* cubic Ni$_{7}$Pd in Fm-3m, #225, palladium–nickel anti-site defect pair, charge: 0: ML-r2SCAN meta-GGA energy to exchange two nearby atoms -0.10 eV
* tetragonal strontium zirconate in I4/mcm, #140, zirconium–strontium anti-site defect pair, charge: 0: ML-r2SCAN meta-GGA energy to exchange two nearby atoms 3.89 eV
* rhombohedral Ni$_{6}$LiO$_{12}$ in R-3, #148, lithium–nickel anti-site defect pair, charge: 0: ML-r2SCAN meta-GGA energy to exchange two nearby atoms 1.31 eV
* monoclinic Ga$_{4}$ZrO$_{8}$ in C2/m, #12, gallium–zirconium anti-site defect pair, charge: 0: ML-r2SCAN meta-GGA energy to exchange two nearby atoms 0.62 eV
* cubic Mg$_{3}$ZnS$_{4}$ in P-43m, #215, magnesium–zinc anti-site defect pair, charge: 0: ML-r2SCAN+rVV10 energy to exchange two nearby atoms -0.07 eV
* rhombohedral BeInAgHgSe$_{4}$ in R-3m, #166, silver–beryllium anti-site defect pair, charge: 0: ML-r2SCAN meta-GGA energy to exchange two nearby atoms 0.24 eV
* tetragonal MnMg$_{3}$ in P4/mmm, #123, manganese–magnesium anti-site defect pair, charge: 0: ML-r2SCAN meta-GGA energy to exchange two nearby atoms 0.26 eV
* rhombohedral CaZn$_{4}$O$_{8}$ in R-3m, #166, calcium–zinc anti-site defect pair, charge: 0: ML-r2SCAN+U energy to exchange two nearby atoms 1.12 eV